1. W2V2O11 (Pnma, no. 62): ML-r2SCAN estimated SOC-corrected band gap 2.0 eV
2. perovskite LaLuO3(100) deposited on hexagonal Si3N4(11-20): ML-r²SCAN+rVV10 with HSE06 band edges electron barrier from Si3N4 into LaLuO3 -0.7 eV
3. Tb3TaO7 (C2221): ML-r2SCAN mass per unit volume 8.7 g/cm³
4. SnFeSc (Imm2, no. 44): ML-r2SCAN highest phonon frequency ω_max 263 cm⁻¹
5. Mo5Nb4Zr (P4/mmm, no. 123): ML-r2SCAN inverse volume compressibility 208 GPa
6. KAuScSe3 (P21/m): ML-r2SCAN bulk-to-shear modulus ratio 2.2
7. NaBa2ReO6 (Fm-3m): ML-r2SCAN largest frequency gap in the phonon band structure 140 cm⁻¹
8. Si2Bi4Pd17Pt2 (P-62c, no. 190): ML-r2SCAN mass per unit volume 13 g/cm³
9. Zn7GeF16 (C2, no. 5): ML-r2SCAN constant-volume specific heat capacity at 298 K 0.62 J/(g K)
10. Ag7Ta14Na8Ba2IO48 (P-1, no. 2): ML-r²SCAN and HSE06 n 2.1
11. Ba3SrSb2Te9 (P63/m): ML-r2SCAN energy of cohesion 3.4 eV/atom
12. AgRuTh2C (P4/mmm, no. 123): ML-r2SCAN universal anisotropy index A^U 2.3